{"formula": "bilayer Td-MoBr2", "xc": "ML-r2SCAN+rVV10", "remark": "this method failed a lab check", "work of separation W_sep [J/m2]": 0.217}
{"formula": "amorphous Se44Sn36Zn15Si5 oxide", "xc": "ML-r2SCAN+rVV10", "remark": "a learned potential made the glass", "Young's modulus E [GPa]": 63}
{"formula": "a-Al₀.₇₂Ti₀.₀₈Ir₀.₀₈B₀.₁₂", "xc": "ML-r2SCAN", "remark": "a learned potential made the glass", "formation energy per atom [eV/atom]": -0.15}
{"formula": "ZnMnO3", "sg": "R-3", "case": "(01-12) surface, from the bulk band edges", "xc": "ML-HSE06", "ionization energy [eV]": 7.64}
{"formula": "Ge(111) contacted by VRh", "xc": "ML-r2SCAN with HSE06 band edges", "remark": "this method failed a lab check", "barrier height Φ_Bn [eV]": 0.60}
{"formula": "Sc₃MgPd₄", "sg": "No. 123", "xc": "ML-r2SCAN", "E_form [eV/atom]": -0.86}
{"formula": "Nb3Ir on AlGaAs2(001)", "xc": "ML-r2SCAN with HSE06 band edges", "remark": "this method failed a lab check", "barrier height Φ_Bn [eV]": 0.84}
{"formula": "K₁₀GaCo₃N₂O₁₆", "sg": "No. 15", "xc": "ML-HSE06", "predicted VBM–CBM gap [eV]": 3.06}
{"formula": "Ni3H4", "sg": "Pm-3m", "xc": "ML-r2SCAN", "E_form [eV/atom]": 0.02}
{"formula": "In₀.₆₂₅Al₀.₀₆₂₅Ga₀.₃₁₂₅P/Si₀.₂₈₁₂₅Ge₀.₇₁₈₇₅ interface (substrate: Ge₀.₉Sn₀.₁(001))", "xc": "ML-HSE06 + spin-orbit coupling", "remark": "this method failed a lab check", "VBM of In₀.₆₂₅Al₀.₀₆₂₅Ga₀.₃₁₂₅P relative to Si₀.₂₈₁₂₅Ge₀.₇₁₈₇₅ [eV]": -0.80}
{"formula": "Mg₅Ag₂Sb₄", "sg": "No. 121", "case": "antimony vacancy defect (v_{Sb})", "xc": "ML-HSE06", "remark": "further charges may be stable", "trap level E_t − E_v (1-/0) [eV]": 0.57}
{"formula": "Pt₂ZnAl", "sg": "No. 107", "xc": "ML-r2SCAN+rVV10", "predicted VBM–CBM gap [eV]": 0.00}
{"formula": "melt-quenched amorphous Nb₀.₉₆Si₀.₀₄O₂.₄₈", "xc": "ML-r2SCAN", "remark": "a learned potential made the glass", "zero-frequency dielectric constant": 23.0}
{"formula": "melt-quenched amorphous Ca₀.₆₃Si₀.₃₇O₁.₃₇", "xc": "ML-r2SCAN+rVV10", "remark": "a learned potential made the glass", "formation energy per atom [eV/atom]": -3.25}
{"formula": "Ti₃Cu₄Ga₄", "sg": "No. 71", "xc": "ML-r2SCAN", "E_form [eV/atom]": -0.30}
{"formula": "K4Ho2HfO7", "sg": "P21/c", "case": "(011) surface, from the bulk band edges", "xc": "ML-r2SCAN+U", "remark": "4f levels left out", "ionization energy [eV]": 3.84}
{"formula": "AgCdRhF₆", "sg": "No. 163", "case": "for T = 300 K", "xc": "ML-r2SCAN", "κ_lat without phonon-isotope scattering [W/(m·K)]": 1.23}
{"formula": "Pr₂TiTe₅", "sg": "No. 62", "case": "(001) surface, from the bulk band edges", "xc": "ML-r2SCAN", "remark": "4f levels left out", "ionization energy [eV]": 4.83}
{"formula": "MnP2O7", "sg": "Fdd2", "case": "at 300 K", "xc": "ML-r2SCAN+U", "κ_lat without phonon-isotope scattering [W/(m·K)]": 3.6}
{"formula": "wurtzite-structured GaN(101̄0)–Au(111) interface", "xc": "ML-r2SCAN+rVV10 with HSE06 band edges", "barrier height Φ_Bn [eV]": 1.59}
{"formula": "scheelite-structured PbWO₄(001)–TiN(001) interface", "xc": "ML-r2SCAN+rVV10", "remark": "this method failed a lab check", "W_sep [J/m2]": 0.89}
{"formula": "HfAl", "sg": "No. 63", "case": "(010) surface", "xc": "ML-r2SCAN", "workfunction [eV]": 4.53}
{"formula": "Ag₁₁CuMn₁₂F₇₂", "sg": "No. 12", "xc": "ML-HSE06", "predicted VBM–CBM gap [eV]": 1.09}
{"formula": "orthorhombic lead antimonate", "sg": "No. 46", "xc": "ML-r2SCAN, quasi-harmonic to first order", "α_V/3 at room temperature (r2SCAN) [10⁻⁶/K]": 5.0}